ML estimates (not simulated directly):

Compound  Symmetry  Case  Method  Remark  Result
Ge<sub>2</sub>SeS<sub>2</sub>  P2<sub>1</sub>/c  Se_Ge + Ge_Se antisite pair, charge: 0  ML-r2SCAN+rVV10  -  energy cost of swapping two nearby atoms 2.92 eV
PtIr<sub>2</sub>RhMg<sub>2</sub>Y<sub>3</sub>  Amm2  -  ML-DFT (r2SCAN)  -  ΔH<sub>f</sub> -0.86 eV atom⁻¹
Cu3(PO4)2  P21/c  -  ML-r2SCAN and HSE06  -  static relative permittivity 7.6
W<sub>2</sub>TbPrN<sub>6</sub>  Pc  (11-1) facet  ML-DFT (r2SCAN)  -  surface energy 1.53 J m⁻²
Mg20Zn3Cd2Pd6Pt9  I4/m  -  ML-DFT (r2SCAN)  -  predicted band-gap energy 0.00 eV
In<sub>6</sub>Th<sub>2</sub>AsC<sub>4</sub>N  P-3m1  In_Th + Th_In antisite pair, charge: 0  ML-DFT (r2SCAN)  -  energy cost of swapping two nearby atoms 2.60 eV
a-Si–La–O–N (30.2 at.% Si, 4.9 at.% La, 59 at.% O and 5.8 at.% N)  -  -  an ML model of a learned potential  -  mass per unit volume 2.90 g/cm3
Ba6Sb2AsSe  R-3m  -  ML-r2SCAN+rVV10  -  ΔH<sub>f</sub> -1.41 eV atom⁻¹
SnZrTi<sub>2</sub>  P4/mmm  (001) facet  ML-RPBE  -  adsorption energy of atomic chlorine at the GGA-RPBE level -2.52 eV
MgSiAs<sub>2</sub>  I-42d  -  ML-DFT (r2SCAN)  without LO-TO splitting  maximum zone-center phonon frequency (no LO-TO splitting) 395 cm-1
amorphous P2O5 on Si  -  -  ML-r2SCAN with hybrid band edges  a learned potential made the glass; this method failed a lab check  ΔE<sub>c</sub> (barrier for electrons) 3.93 eV
Sc3Ga2N5  Cmmm  -  ML-DFT (r2SCAN)  -  predicted band-gap energy 0.34 eV
Bi<sub>2</sub>Se<sub>3</sub>  Pnma  Sn<sub>Bi</sub>, Δμ at the growth limit of lowest defect ΔH<sub>f</sub>  ML-r2SCAN+rVV10 with HSE06 band edges  further charges may be stable  formation energy (E<sub>F</sub> = E<sub>g</sub>/2) 0.44 eV
1L PtTe<sub>2</sub> supported on Cd(10-10)  -  -  ML-r2SCAN+rVV10  -  work per unit area to rigidly separate the interface 0.52 J m⁻²
MoMgY<sub>2</sub>O<sub>6</sub>  Pmmn  at 300 kelvin  ML-r2SCAN+U  -  κ<sub>L</sub> (isotopically pure) 5.6 W/m-K
C<sub>16</sub>H<sub>14</sub>NPS<sub>2</sub>  Pc  (010) facet, from the bulk band edges  ML-hybrid DFT (HSE06)  -  ionization potential (IP) 5.61 eV
ZrCuLa2O6  P21/m  Nd atom occupying a Cu lattice site  ML-hybrid DFT (HSE06)  further charges may be stable; 4f levels left out  ε(0/-1) − E<sub>v</sub> 2.76 eV
1L GaTe supported on Ti<sub>2</sub>CCl<sub>2</sub>  -  -  ML-r2SCAN+rVV10 with HSE06 band edges  this method failed a lab check  n-type Schottky barrier height 1.13 eV
SnCo<sub>2</sub>As  P2<sub>1</sub>/m  -  ML-r2SCAN+rVV10  -  ΔH<sub>f</sub> -0.07 eV atom⁻¹
ZnCoFe<sub>2</sub>  Pm-3m  (110) facet  ML-r2SCAN+rVV10  -  surface energy 2.42 J m⁻²
Au<sub>4</sub>Pt<sub>2</sub>Mg<sub>2</sub>La<sub>10</sub>Ca<sub>3</sub>  Pbam  -  ML-DFT (r2SCAN)  -  unscreened plasma frequency 1.85 eV
YNb15B16  Cmm2  -  ML-DFT (r2SCAN)  -  bulk modulus B 251 GPa
Pca2<sub>1</sub> ZrO<sub>2</sub>(100) covered by Fm-3m Xe(110)  -  -  ML-r2SCAN+rVV10 with HSE06 band edges  -  hole barrier from Xe into ZrO<sub>2</sub> 0.17 eV
BaSi7P10  P1  Rh on Si's site, in the growth that favours it most  ML-r2SCAN with HSE06 band edges  further charges may be stable  formation energy (E<sub>F</sub> = E<sub>g</sub>/2) 2.27 eV
crystalline Hf3TaN4 on amorphous HfO2  -  -  ML-DFT (r2SCAN)  a learned potential made the glass  unrelaxed W<sub>ad</sub> 1.41 J m⁻²
Sn<sub>2</sub>TeO<sub>5</sub>  C2/c  -  ML-DFT (r2SCAN)  -  high-frequency relative permittivity 5.16
Al<sub>2</sub>Np  P6/mmm  (10-10) facet  ML-DFT (r2SCAN)  -  surface energy 1.56 J m⁻²
Ag2CdSiSe4  I-42m  Cd on Ag's site, in the growth that favours it most  ML-r2SCAN+rVV10 with HSE06 band edges  further charges may be stable  formation energy (E<sub>F</sub> = E<sub>g</sub>/2) 0.30 eV
Cr<sub>3</sub>Ta/a-Al<sub>2</sub>O<sub>3</sub> gate stack  -  -  ML-DFT (r2SCAN)  a learned potential made the glass; this method failed a lab check  EWF 3.98 eV
crystalline MoZn on amorphous HfO2 with 7 O/nm² between them  -  -  ML-DFT (r2SCAN)  a learned potential made the glass  unrelaxed W<sub>ad</sub> 2.68 J m⁻²
Bi<sub>2</sub>SrO<sub>4</sub>  P2<sub>1</sub>/m  -  ML-r2SCAN+rVV10  -  modulus of rigidity (G) 20.3 GPa
Sr9Zn6Ga12Cu2Bi4  P2/m  -  ML-hybrid DFT (HSE06)  -  predicted band-gap energy 0.00 eV